A fitted model's guesses for real and hypothetical materials (not simulated directly)

Calculations on amorphous Ni56In39Bi5 oxide with ML-r²SCAN+rVV10 (remark: a learned potential made the glass) yield a Young's modulus of elasticity of 100 GPa.
Calculations on amorphous Al27Ag27Te41Si5 with ML-r²SCAN+rVV10 (remark: a learned potential made the glass) yield a Young's modulus of elasticity of 43.3 GPa.
With ML-r²SCAN+rVV10, we obtain for a-Si0.6Sr0.28Zr0.12O1.72 (remark: a learned potential made the glass) a Young's modulus of elasticity of 68 GPa.
With ML-r²SCAN+rVV10, we obtain for amorphous Al59Zr29Hf8Y4 oxynitride with 26% N (remark: a learned potential made the glass) a Young's modulus of elasticity of 156 GPa.
Calculations on amorphous Ta0.94Si0.06 alloy with ML-r²SCAN (remark: a learned potential made the glass; the modulus is about 15% above a fully relaxed glass's) yield a Young's modulus of elasticity of 149 GPa.
Calculations on a-Te0.78Ba0.16Zr0.06O1.84 with ML-r²SCAN+rVV10 (remark: a learned potential made the glass) yield a Young's modulus of elasticity of 40.1 GPa.
Calculations on a-Hf0.58Ca0.42O1.58 with ML-r²SCAN+rVV10 (remark: a learned potential made the glass) yield a Young's modulus of elasticity of 109 GPa.
Calculations on a-Si0.6Nb0.25Ba0.15O1.975 with ML-r²SCAN+rVV10 (remark: a learned potential made the glass) yield a Young's modulus of elasticity of 56 GPa.
With ML-r²SCAN+rVV10, we obtain for amorphous Mg83Pb17 oxide (remark: a learned potential made the glass) a Young's modulus of elasticity of 93 GPa.
Calculations on amorphous Si54Co46 oxynitride with 67% N with ML-r²SCAN+rVV10 (remark: a learned potential made the glass) yield a Young's modulus of elasticity of 157 GPa.
Calculations on a-Mg0.45Si0.2B0.15P0.2 with ML-r²SCAN (remark: a learned potential made the glass; the modulus is about 15% above a fully relaxed glass's) yield a Young's modulus of elasticity of 69 GPa.
With ML-r²SCAN+rVV10, we obtain for a-Zr0.68Y0.28Si0.04O1.86 (remark: a learned potential made the glass) a Young's modulus of elasticity of 131 GPa.